Estimates, from a fitted model

For each compound: ML-estimated band gap [electron-volts]; ML-estimated modulus of compression [GPa]; ML-estimated thermal conductivity κ [W/mK]; ML-estimated highest phonon frequency ω_max [cm⁻¹]
La0.64Bi1.36S3 = 1.1 51 0.69 300
Sn0.99Ge0.01BiSe3 = 0.54 40.6 0.76 218
Sn2SbO1.77Se0.23I3 = 1.7 19.9 0.61 596
RbCa4Sb3 = 1.2 24.5 1.72 206
Ir2Si3Se3 = 1.1 142 15.1 460
I-42d Cu0.704Cs0.176Al0.815Ge0.17S2 = 2.6 61 1.23 493
LiBiO3 = 2.4 90 4.59 620
Cc MgSnAsP = 1.5 58 4.50 352
P4/nmm BaZnSF = 3.1 57 1.83 322
Dy0.8Ga0.2AsSe = 0.9 76 1.96 246
LiBiMo2O8 = 2.9 75 1.44 936
NaY(TeO3)2 = 3.9 40.5 1.44 766
Hf3Ti4Ge2O16 = 3.0 163 1.95 816
Cs2VCuS4 = 1.8 21.4 1.02 493
Y4In0.4Ga0.6SbS9 = 2.0 65 0.93 391
K2PdN2 = 1.1 36.8 3.23 1064
Fd-3m Ho2HgSe4 = 1.3 64 1.20 219
Ca4Ga3GdO10 = 5.0 115 2.45 747
Gd2ZnO4 = 4.6 124 3.53 642
Na2.9Li0.1MoClO4 = 4.6 34.6 1.79 928
Ag0.4K0.6GaO2 = 2.9 87 2.32 776
P21/m KEuPtSe4 = 0.77 32.5 1.15 251
Na4Rb3B7O14 = 5.6 40.3 1.63 1538
KAgZnS2 = 2.8 33.3 0.87 334
Tb2Se2O = 2.2 84 2.01 410
Sm7F12Br2 = 2.1 60 1.77 396
Te0.92W0.08O2 = 3.4 51 1.78 851
Cu0.4Mg0.6F2 = 4.9 87 4.65 593
Cu3Ti3B2O12 = 2.5 135 3.54 1198
CaNb0.9Ta0.1NO2 = 2.2 151 2.64 866
Hg2O4Si = 3.3 87 2.37 960
Rb3Pr9B8O27 = 5.4 90 1.61 1315